| crystal | space group | method | K<sub>0</sub> [GPa] |
|---|---|---|---|
| InAuO2 | C2/c | ML-r2SCAN | 127 |
| monoclinic La<sub>5</sub>SrTe<sub>6</sub> | C2/m | ML-r²SCAN+rVV10 | 56 |
| tetragonal CuFePd<sub>2</sub>Rh<sub>4</sub> | P4/mmm | ML-r2SCAN | 216 |
| cubic Ca<sub>2</sub>GaHf | Fm-3m | ML-r²SCAN+rVV10 | 46.5 |
| orthorhombic Au<sub>8</sub>In<sub>7</sub>Ir<sub>4</sub>MgP | Pna2<sub>1</sub> | ML-PBEsol | 133 |
| tetragonal Ga<sub>2</sub>N<sub>2</sub>Ti<sub>3</sub> | I4/mmm | ML-r2SCAN | 168 |
| tetragonal CoNbTi<sub>2</sub> | P4/mmm | ML-r2SCAN | 146 |
| monoclinic BFeGa<sub>7</sub>O<sub>36</sub>Ta<sub>9</sub> | C2 | ML-r²SCAN+U | 227 |
| monoclinic Ge<sub>4</sub>P<sub>8</sub>Rh<sub>8</sub>Y<sub>9</sub>Zn<sub>4</sub> | P2/m | ML-r2SCAN | 124 |
| cubic Pd<sub>12</sub>Re | Im-3 | ML-r2SCAN | 189 |
| triclinic GeNaTe<sub>3</sub> | P-1 | ML-r²SCAN+rVV10 | 16.8 |
| ScTiC2 | R-3m | ML-r²SCAN+rVV10 | 210 |